{"compound": "non-crystalline TaHfON (17 at.% Ta, 15.7 at.% Hf, 54.6 at.% O and 12.8 at.% N)", "method": "ML-r²SCAN+rVV10", "remark": "a learned potential made the glass", "material density [g cm⁻³]": 9.1}
{"compound": "non-crystalline Se-Te-As (27 at.% Te and 8 at.% As, balance Se)", "method": "ML-r²SCAN+rVV10", "remark": "a learned potential made the glass", "material density [g cm⁻³]": 4.8}
{"compound": "non-crystalline zinc zirconium oxide (Zn0.84Zr0.16O1.16)", "method": "ML-r²SCAN+rVV10", "remark": "a learned potential made the glass", "material density [g cm⁻³]": 5.5}
{"compound": "non-crystalline silicon boron tungsten oxide (B/(Si+B+W) = 0.46, W/(Si+B+W) = 0.04)", "method": "ML-r²SCAN+rVV10", "remark": "a learned potential made the glass", "material density [g cm⁻³]": 2.3}
{"compound": "non-crystalline hafnium yttrium zirconium oxide (Hf0.76Y0.17Zr0.07O1.915)", "method": "ML-r²SCAN+rVV10", "remark": "a learned potential made the glass", "material density [g cm⁻³]": 8.5}
{"compound": "amorphous Si54Ta24Ni11Mo11 oxide", "method": "ML-r²SCAN+rVV10", "remark": "a learned potential made the glass", "material density [g cm⁻³]": 4.1}
{"compound": "amorphous Sb53Ge34Te13", "method": "ML-r²SCAN+rVV10", "remark": "a learned potential made the glass", "material density [g cm⁻³]": 5.9}
{"compound": "non-crystalline Se-Ge-Ta (28 at.% Ge and 18 at.% Ta, balance Se)", "method": "ML-r²SCAN+rVV10", "remark": "a learned potential made the glass", "material density [g cm⁻³]": 6.0}
{"compound": "non-crystalline HfON (34.7 at.% Hf, 56.8 at.% O and 8.5 at.% N)", "method": "ML-r²SCAN+rVV10", "remark": "a learned potential made the glass", "material density [g cm⁻³]": 9.7}
{"compound": "non-crystalline hafnium titanium yttrium oxide (Ti/(Hf+Ti+Y) = 0.31, Y/(Hf+Ti+Y) = 0.2)", "method": "ML-r²SCAN+rVV10", "remark": "a learned potential made the glass", "material density [g cm⁻³]": 7.1}
{"compound": "non-crystalline ITZO (Sn:Zn:In = 67:18:15)", "method": "ML-r²SCAN+rVV10", "remark": "a learned potential made the glass", "material density [g cm⁻³]": 6.5}
{"compound": "non-crystalline Ti-Si-B (28 at.% Si and 21 at.% B, balance Ti)", "method": "ML-DFT-r2SCAN", "remark": "a learned potential made the glass", "material density [g cm⁻³]": 4.3}
{"compound": "amorphous Zr76Ge15Y9 oxide", "method": "ML-r²SCAN+rVV10", "remark": "a learned potential made the glass", "material density [g cm⁻³]": 5.3}
{"compound": "non-crystalline Ge-Te-Se-Si (26 at.% Te, 24 at.% Se and 11 at.% Si, balance Ge)", "method": "ML-r²SCAN+rVV10", "remark": "a learned potential made the glass", "material density [g cm⁻³]": 4.8}
{"compound": "non-crystalline boron yttrium lutetium titanium oxide (Y/(B+Y+Lu+Ti) = 0.23, Lu/(B+Y+Lu+Ti) = 0.1, Ti/(B+Y+Lu+Ti) = 0.05)", "method": "ML-r²SCAN+rVV10", "remark": "a learned potential made the glass", "material density [g cm⁻³]": 4.0}
{"compound": "a-Fe-P-B-Ta (17 at.% P, 8 at.% B and 6 at.% Ta, balance Fe)", "method": "ML-DFT-r2SCAN", "remark": "a learned potential made the glass", "material density [g cm⁻³]": 7.9}